Estimated by a model fitted to DFT

{"compound": "P-3m1 Ba3MgNb2O9(0001) on Cmcm CsCuO(110)", "method": "estimated r²SCAN+rVV10", "ideal work of separation (W_sep) [J/m^2]": 1}
{"compound": "GeS2(001) (P21/c)/CeO2(111) (Fm-3m)", "method": "estimated r²SCAN+rVV10", "ideal work of separation (W_sep) [J/m^2]": 0.3}
{"compound": "P-3m1 MgI2(0001) on Fm-3m PbF2(111)", "method": "estimated r²SCAN+rVV10", "ideal work of separation (W_sep) [J/m^2]": 0.3}
{"compound": "Au(100) (Fm-3m)/BiInO3(100) (Pna21)", "method": "estimated r²SCAN+rVV10", "remark": "this method failed a lab check: work of separation", "ideal work of separation (W_sep) [J/m^2]": 0.9}
{"compound": "Sb(0001) deposited on rock salt-type TiC(110)", "method": "estimated r²SCAN+rVV10", "remark": "this method has passed no lab check, and failed one on pairs that react", "separation work [J/m^2]": 1.6}
{"compound": "Ta2N(11-2-1) (P-31m)/PrCd(111) (Pm-3m)", "method": "estimated r²SCAN+rVV10", "ideal work of separation (W_sep) [J/m^2]": 2.7}
{"compound": "Ni3Se2(01-12) (R32)/Ga7Te10(01-12) (R32)", "method": "estimated r²SCAN+rVV10", "remark": "this method failed a lab check: work of separation", "ideal work of separation (W_sep) [J/m^2]": 0.6}
{"compound": "ZrSi2(021) (Cmcm)/Li2Te(111) (Fm-3m)", "method": "estimated r²SCAN+rVV10", "remark": "this method failed a lab check: work of separation", "ideal work of separation (W_sep) [J/m^2]": 0.5}